{"compound": "SrY2Te4", "space_group": "Cmcm", "method": "ML-r2SCAN+rVV10 shifted to the HSE06 gap", "onset of direct absorption at 10 per μm [eV]": 2.60}
{"compound": "BiV3O9", "space_group": "C2/c", "method": "ML-r2SCAN shifted to the HSE06 gap", "onset of direct absorption at 10 per μm [eV]": 4.07}